Machine-learning estimates, not calculations

- α-Al2O3 [R-3c], Sb on Al's site next to Sb on Al's site: ML-HSE06 (remark: shallow levels aren't counted) E_CBM - E(0/2+) 3.57 eV